Machine-learning estimates, not calculations

diamond (C), interstitial vanadium next to a substitutional Ti impurity
functional: ML-HSE06 hybrid DFT
remark: shallow levels aren't counted
transition level above valence band (0/-1): 4.46 eV

rutile SnO2, nearest-neighbour pair of one Sb atom in place of a host Sn atom and one La atom in place of a host Sn atom
functional: surrogate HSE06
remark: shallow levels aren't counted
thermodynamic +2/+1 level above the valence band: 0.02 eV

4H-SiC, first-neighbour pair formed by a single Ga atom replacing C and the B-on-Si substitution
functional: surrogate HSE06
remark: shallow levels aren't counted
E(+2/+1) − E_VBM: 0.06 eV

diamond-cubic Ge (space group Fd-3m), Sn replacing a Ge atom beside Ni in place of one Ge atom
functional: surrogate HSE06
remark: shallow levels aren't counted
transition level above valence band (0/-2): 0.45 eV

α-Al2O3, fluorine atom occupying an oxygen site paired with a Sn_Al substitution
functional: ML-estimated HSE06
remark: shallow levels aren't counted
thermodynamic +2/0 level above the valence band: 4.84 eV

wurtzite ZnO (space group P63mc), vacant Zn site paired with an extra Cu atom between lattice sites at nearest-neighbour distance
functional: ML-HSE06
remark: shallow levels aren't counted
ε(0/-1) − E_V: 1.87 eV